Estimates, from a fitted model

Columns: ML-estimated thermal conductivity κ [W/(cm K)]; ML-estimated volume per atom [Å³]; ML-estimated Debye temperature Θ_D [K]; ML-estimated highest phonon frequency [cm⁻¹]; ML-estimated isotropic shear modulus [GPa]
BaAl2Se4, 0.0141 28.5 230 420 19
Cd$_{4}$Pd$_{7}$Ga, 0.58 16.05 260 220 44
V$_{4}$GeAsAuS$_{12}$, 0.0135 20.9 260 511 20
Sc0.97Yb0.03BO3, 0.191 10.14 690 1298 80
Mn3SiGeTe6, 0.0123 27.5 170 396 16
NaAlS$_{2}$, 0.0318 22.0 320 479 15
CaMnSeO, 0.0297 19.62 290 526 27
ZrSe$_{1.7}$S$_{0.3}$, 0.0439 24.7 220 299 24